Surrogate-model predictions

P21/m MoTe2(001) on Pnnm RuSb2(110) / ML-predicted r2SCAN+rVV10 (remark: this method failed a lab check: work of separation) / work of interfacial separation 0.38 J/m2
F-43m ZnSe(100) on P-43m Cu3TaS4(110) / ML-predicted r2SCAN+rVV10 / work of interfacial separation 0.62 J/m2
Pt₃Sn(111) on B-ended ScB₂(0001) (aluminium diboride type) / ML-predicted r2SCAN+rVV10 (remark: this method has passed no lab check, and failed one on pairs that react) / work of separation (WoS) 3.67 J/m2
RuAl(110) on C-ended Ti₃AlC(111) (antiperovskite type) / ML-predicted r2SCAN+rVV10 (remark: this method has passed no lab check, and failed one on pairs that react) / work of separation (WoS) 4.58 J/m2
Im-3m Fe(110) on Cmmm Ta5B6(010) / ML-predicted r2SCAN+rVV10 / work of interfacial separation 6.58 J/m2
3C-Ag(110) on a tetragonal TiAl(001) substrate / ML-predicted r2SCAN+rVV10 / work of interfacial separation 3.19 J/m2
fcc Cu(111) on an orthorhombic Cd₂GeAs₄(100) substrate / ML-predicted r2SCAN+rVV10 (remark: this method failed a lab check: work of separation) / work of interfacial separation 1.67 J/m2
orthorhombic Rh₂S₃(010) on a cubic ZnFe₂O₄(110) substrate / ML-predicted r2SCAN+rVV10 / work of interfacial separation 1.32 J/m2